Output of a DFT surrogate for possibly hypothetical materials (not simulated directly):

Compound & Space group & Case & Theory & Remark & Ionization energy [eV] \\
\hline
Fe2Ho2S5 & Cmc21 & (100) facet, from the bulk band edges & ML-r2SCAN & 4f levels left out & 4.90 \\
Ba3O6P & Cm & (010) facet, from the bulk band edges & ML-HSE06 & - & 4.86 \\
B6O18ScSr6Y & R-3 & (3-2-12) facet, from the bulk band edges & ML-r2SCAN & - & 6.34 \\
CoF3 & Cmcm & (010) surface, from the bulk band edges & ML-r2SCAN & - & 10.23 \\
S4SnSr2 & P21/c & (10-1) facet, from the bulk band edges & ML-HSE06 & - & 5.79 \\
Mg2Se2SiTe2Zn & Fmm2 & (100) facet, from the bulk band edges & ML-HSE06 & - & 5.30 \\
Li5O30V12 & Amm2 & (071) facet, from the bulk band edges & ML-HSE06 & - & 7.12 \\
Al2O5Ru & R-3c & (01-12) facet, from the bulk band edges & ML-r2SCAN & - & 5.28 \\